Estimated by a model fitted to DFT

estimated DFT-HSE06 gives N_i-V_O in monoclinic HfO2 (space group P21/c, monoclinic) a pairing energy (V_O (q = +2) + N_i (q = -3) ⇌ (V_O–N_i) (q = -1), energy cost of separating the pair) of 3.81 eV. ML-predicted DFT-HSE06 gives Be_i-Be_Y in cubic Y2O3 (space group Ia-3, cubic) a pairing energy (Fermi energy at the conduction band edge, energy cost of separating the pair) of 0.97 eV. surrogate DFT-HSE06 predicts that V_Ga-I_N in α-GaN has a pairing energy (I_N (q = +2) + V_Ga (q = -3) ⇌ (I_N–V_Ga) (q = -1), energy cost of separating the pair) of 5.12 eV. ML-predicted DFT-HSE06 predicts that N_i-B_C in 4H-SiC has a pairing energy (neutral pair from neutral constituents, energy cost of separating the pair) of 2.21 eV.